Estimated by a model fitted to DFT

When Hf migration by the interstitial mechanism in SnO2 (P42/mnm) (rutile, charge +2) is calculated with surrogate DFT (r2SCAN), the migration barrier is 1.75 eV.
When As incorporated on the Si sublattice next to Re incorporated on the Si sublattice in 4H-silicon carbide is calculated with ML-estimated hybrid DFT (HSE06) (remark: shallow levels aren't counted), the (+/0) donor level below the conduction band is 0.92 eV.